Learned estimates of DFT results:

With ML-r²SCAN, we obtain for Y3Ni6Si2 (space group Im-3m) a daylight through a 10 nm film of 22.7 %.